Surrogate-model predictions

At the ML-HSE06 level, the B_C-Zn_Si pair in 4H-SiC shows a fixed-charge binding energy for B_C(-1) + Zn_Si(-2) → B_C–Zn_Si(-3) of -1.55 eV.
At the surrogate HSE06 level, the nearest-neighbour pair of the Ge-on-C substitution and Be at an interstitial site in C (Fd-3m) (remark: shallow levels aren't counted) shows a transition level for +1/0 relative to the VBM of 3.26 eV.
At the ML-HSE06 level, the first-neighbour pair formed by a single Ca atom replacing Zr and an interstitial Co atom in monoclinic ZrO2 (remark: shallow levels aren't counted) shows a ε(+1/0) referenced to the valence band edge of 1.72 eV.
According to ML-HSE06, La in place of one Si atom next to a Cl interstitial in silicon (remark: shallow levels aren't counted) has a ε(+2/+1) referenced to the valence band edge of 0.34 eV.
At the estimated HSE06 level, Hf substituting for Al and a single As atom replacing N on neighbouring sites in wurtzite AlN (remark: shallow levels aren't counted) shows a transition level above valence band (+4/+3) of 0.14 eV.
According to surrogate HSE06, the V_Al-V_Al pair in sapphire (Al2O3) has a binding energy (positive if they attract) (Fermi level at mid-gap) of -2.18 eV.
At the surrogate HSE06 level, a complex of Lu substituting for Hf and a N_O substitution in monoclinic HfO2 (remark: shallow levels aren't counted) shows an energy of the +5/+4 transition above the valence band top of 0.33 eV.
At the ML-estimated HSE06 level, C substituting for O as a nearest neighbour of substitutional Nb on the Y site in bixbyite Y2O3 (remark: shallow levels aren't counted) shows a ε(+2/+1) − E_V of 2.74 eV.
At the surrogate HSE06 level, a single Be atom replacing Al immediately neighbouring the Ta_Al substitutional defect in zinc-blende AlAs (remark: shallow levels aren't counted) shows a +1/0 transition level relative to the CBM (downward) of 0.88 eV.
At the ML-estimated HSE06 level, aluminum replacing a gallium atom paired with an In_Ga substitution in zinc-blende GaAs shows a binding energy evaluated at the conduction band's bottom of -0.01 eV.
According to ML-HSE06, the Zn_O substitutional defect and a single Ta atom replacing In side by side in InGaZnO4 (P2/m) (an ordered alloy) has an association energy for Ta_In(+2) + Zn_O(+2) → Ta_In–Zn_O(+4) of -1.01 eV.
At the ML-HSE06 level, gallium in place of one tin atom next to scandium at a tin site in rutile SnO2 (P42/mnm) (remark: shallow levels aren't counted) shows a -1/-2 ionization level above the VBM of 1.56 eV.